# Learned estimates of DFT results for possibly hypothetical materials (not calculations)

[ML-r²SCAN with HSE06 band edges] LaZn in contact with 3C-SiC(001) (remark: this method failed a lab check): n-type barrier height = 0.4 eV
[ML-r²SCAN with HSE06 band edges] ScAg on SiGe(110) (remark: this method failed a lab check): n-type barrier height = 0.5 eV